Machine-learning estimates, not calculations

When Fe on Hf's site next to interstitial Ni in m-HfO2 is calculated with ML-estimated HSE06, the energy lowering upon pairing, Fe_Hf(-2) + Ni_i(0) → Fe_Hf–Ni_i(-2) is 0.9 eV.

When the Cu_i defect and Sc substituting for Al on neighbouring sites in corundum (Al2O3) is calculated with ML-predicted HSE06, the binding energy associated with Sc_Al(0) + Cu_i(+1) → Sc_Al–Cu_i(+1) is 0.32 eV.

We ran surrogate HSE06 on a nearest-neighbor pair of F at a C site and B on the C site in 4H-SiC and found that its complex binding energy for total charge +2 is 1.59 eV.

We ran surrogate HSE on a pair made of a vanadium interstitial defect and boron at a substitutional site in Si and found that its E_bind for E_F = E_v + E_g/2 (energy cost of separating the pair) is 0.82 eV.